Surrogate-model predictions

With ML-r2SCAN+rVV10, we obtain for R-3m Bi4Se3(0001) on I4/mcm Zr2Si(211) an interface separation energy of 2.08 J/m2.

Calculations on KTaO3(100) on AlInAs2(001) [zincblende (100)] with ML-r2SCAN+rVV10 yield an interface separation energy of 0.77 J/m2.

With ML-r2SCAN+rVV10, we obtain for Ir3Si4(100) on HfIr3(100) an interface separation energy of 5.6 J/m2.

Calculations on Ir(100) on Ta2B(001) with ML-r2SCAN+rVV10 yield an interface separation energy of 6.57 J/m2.

With ML-r2SCAN+rVV10, we obtain for HfGe2(010) on CaO2H2(0001) (remark: this method failed a lab check: work of separation) an interface separation energy of 0.45 J/m2.

Calculations on Fm-3m ZrB12(100) on Fm-3m MnS(100) with ML-r2SCAN+rVV10 (remark: this method failed a lab check: work of separation) yield an interface separation energy of 1.72 J/m2.

With ML-r2SCAN+rVV10, we obtain for Fm-3m TiN(100) on F-43m NiMnSb(110) an interface separation energy of 1.71 J/m2.

With ML-r2SCAN+rVV10, we obtain for Pnma Sn2S3(101) on Fm-3m Li2Se(111) an interface separation energy of 0.2 J/m2.

With ML-r2SCAN+rVV10, we obtain for Mo2B(001) on Ti2AlC(0001) an interface separation energy of 4.96 J/m2.

Calculations on PrB6(111) on TaN(10-11) (P-6m2) with ML-r2SCAN+rVV10 yield an interface separation energy of 3.06 J/m2.

Calculations on Al-ended Ta2AlC(0001) with a Ce(001) overlayer with ML-r2SCAN+rVV10 (remark: this method has passed no lab check, and failed one on pairs that react) yield a work of interfacial separation per unit area of 2.73 J/m2.

Calculations on V3Si(110) on Ga3PO7(11-20) with ML-r2SCAN+rVV10 (remark: this method failed a lab check: work of separation) yield an interface separation energy of 3.82 J/m2.